Q: What does ML-HSE06 + spin-orbit coupling give for the AlGaP (Al content 12.5%)–AlGaAs (Al content 50%) heterointerface, coherently strained to (001)-oriented AlAs (remark: this method failed a lab check)?
A: The valence band lineup (Al$_{0.125}$Ga$_{0.875}$P measured from Al$_{0.5}$Ga$_{0.5}$As) is -0.05 eV.

Q: What does ML-r2SCAN meta-GGA give for orthorhombic Au$_{5}$Cu$_{6}$In (No. 65)?
A: The shear modulus is 31.2 GPa.

Q: What does ML-r2SCAN meta-GGA give for the (010) surface of BaSe2O6 (Cmcm) (from the bulk band edges)?
A: The ionization potential is 6.85 eV.

Task: estimate the ML model of a dielectric-dependent hybrid + spin-orbit coupling result for the β-(Al$_{0.75}$In$_{0.25}$)$_{2}$O$_{3}$–β-(Al$_{0.375}$Ga$_{0.625}$)$_{2}$O$_{3}$ heterointerface, coherently strained to (010)-oriented β-Al$_{1.25}$In$_{0.25}$Ga$_{0.5}$O$_{3}$ (remark: this method failed a lab check).
Answer: conduction band lineup (β-Al$_{0.75}$Ga$_{1.25}$O$_{3}$ measured from β-Al$_{1.5}$In$_{0.5}$O$_{3}$) 0.03 eV

Q: What does ML-r2SCAN+rVV10 give for melt-quenched amorphous Ge$_{0.35}$Al$_{0.33}$Hf$_{0.32}$O$_{1.84}$ (remark: a learned potential made the glass)?
A: The modulus of elasticity is 116 GPa.

Task: estimate the ML-r2SCAN+rVV10 with HSE06 band edges result for a hexagonal Ta$_{2}$AlC(0001) contact on orthorhombic SrSnO$_{3}$(101), lattice match 2 (remark: this method failed a lab check).
Answer: n-type Schottky barrier height -0.07 eV

Task: estimate the ML-HSE06 hybrid DFT result for melt-quenched amorphous Si$_{0.85}$Ta$_{0.15}$O$_{x}$ (remark: a learned potential made the glass).
Answer: estimated E$_{gap}$ (incl. tail states) 5.67 eV

Q: What does ML-r2SCAN meta-GGA give for tetragonal Al$_{2}$PtZr(110) surface (No. 123)?
A: The electron work function is 4.15 eV.

Q: What does ML-r2SCAN with HSE06's shift give for melt-quenched amorphous Hf$_{0.74}$Ti$_{0.15}$Zr$_{0.11}$O$_{x}$ (remark: a learned potential made the glass; this method failed a lab check)?
A: The estimated Tauc-plot optical bandgap is 4.37 eV.

Task: estimate the ML model of a dielectric-dependent hybrid + spin-orbit coupling result for the β-AlIn$_{0.5}$Ga$_{0.5}$O$_{3}$–β-(Al$_{0.375}$Ga$_{0.625}$)$_{2}$O$_{3}$ heterointerface, coherently strained to (010)-oriented β-Ga$_{2}$O$_{3}$ (remark: this method failed a lab check).
Answer: valence band lineup (β-AlIn$_{0.5}$Ga$_{0.5}$O$_{3}$ measured from β-Al$_{0.75}$Ga$_{1.25}$O$_{3}$) -0.07 eV

Q: What does ML-r2SCAN meta-GGA give for orthorhombic AlCeNi (No. 62)?
A: The ΔE$_{f}$ is -0.52 eV per atom.

Q: What does ML-r2SCAN+rVV10 with HSE06 band edges give for the cubic RbCl(100)/cubic GaP(110) heterojunction?
A: The valence band lineup (RbCl measured from GaP) is -2.34 eV.

Task: estimate the ML-r2SCAN+D3 result for a-Te68K17As15 (remark: a learned potential made the glass).
Answer: formation energy per atom -0.15 eV per atom

Task: estimate the ML-r2SCAN with HSE06 band edges result for the GaN(0001)/NiSi$_{2}$ interface (remark: this method failed a lab check).
Answer: n-type Schottky barrier height 0.53 eV

Task: estimate the ML-r2SCAN+U result for Al3CoSn2Sb2O15 (P-1).
Answer: estimated E$_{g}$ 2.10 eV

Task: estimate the ML-r2SCAN+rVV10 result for Pm-3m ZrIr3(110) on Fd-3m Ag2MoO4(110) (remark: this method failed a lab check).
Answer: work of separation W$_{sep}$ 2.68 J m-2